Rough figures, taken from calculations and perturbed at random

compound & space group & system & theory & binding energy (> 0 is attractive) for (Be$_{Al}$–Mg$_{Al}$) (q = -1) from Be$_{Al}$ (q = 0) + Mg$_{Al}$ (q = -1) [eV] \\
\hline
wurtzite AlN & P6$_{3}$mc, No. 186 & Be–Mg complex (BeAl–MgAl) & approximate HSE06 & -0.4 \\